Learned estimates of DFT results for real and hypothetical materials.

When migration of the As vacancy in fcc As (path: the easiest) is calculated with ML-r2SCAN on a learned potential's paths, the migration barrier is 0.59 eV. When amorphous gallium titanium scandium oxynitride (Ti/(Ga+Ti+Sc) = 0.44, Sc/(Ga+Ti+Sc) = 0.11, N/(N+O) = 0.22) is calculated with ML-r2SCAN (remark: a learned potential made the glass), the estimated gap with tail states is 2.46 eV. We ran ML-r2SCAN+rVV10 on KTlRe4Ag2O16 (P1, No. 1) and found that its electron effective mass is 6.8 m_e. When interstitial Sn (Sn_i) diffusion in SnTiO3 (P2/m, No. 10) (ion charge: 2, path: the easiest) is calculated with ML-r2SCAN on a learned potential's paths, the migration barrier is 0.58 eV. We ran ML-r2SCAN+rVV10 with HSE06 band edges on ML GaSe on a VTe2 electrode (remark: this method failed a lab check) and found that its electron barrier is 1.42 eV. When amorphous aluminum silicon oxynitride (Si/(Al+Si) = 0.27, N/(N+O) = 0.3) is calculated with ML-r2SCAN+rVV10 (remark: a learned potential made the glass), the Young's modulus is 170 GPa. We ran ML-r2SCAN on BiTiS2 (P2/c, No. 13) and found that its plasma energy in r2SCAN is 4.65 eV. We ran ML-r2SCAN with HSE06's shift on a-Ge0.59Se0.2S0.21 (remark: a learned potential made the glass; this method failed a lab check) and found that its estimated Tauc gap is 0.61 eV. When the (100) surface plane of Ta4Cr2Al3C3 (C2/c, No. 15) is calculated with ML-r2SCAN, the work function is 4.26 eV. We ran ML-r2SCAN+rVV10 with HSE06 band edges on GaAs(110) on GeS(100) and found that its valence offset (film less substrate) is 0.09 eV. We ran ML-r2SCAN on ScHfCN (P4/nmm, No. 129) and found that its shear modulus is 180 GPa. When Cs2ThO3 (C2/m, No. 12) is calculated with ML-r2SCAN, the electronic permittivity is 3.69. When amorphous silicon aluminum boron calcium oxynitride (Al/(Si+Al+B+Ca) = 0.19, B/(Si+Al+B+Ca) = 0.1, Ca/(Si+Al+B+Ca) = 0.08, N/(N+O) = 0.28) is calculated with ML-r2SCAN (remark: a learned potential made the glass), the static dielectric constant is 6.45. We ran ML-r2SCAN on AlGaN2(000-1) with a ZrAl3 overlayer and found that its interface energy is 0.46 J/m². We ran ML-r2SCAN on Ag3AuS2 (I4132, No. 214) and found that its shear modulus is 12.4 GPa. We ran ML-r2SCAN+rVV10 with HSE06 band edges on ThOTe(001) on KYS2(10-14) and found that its valence offset (film less substrate) is 0.16 eV.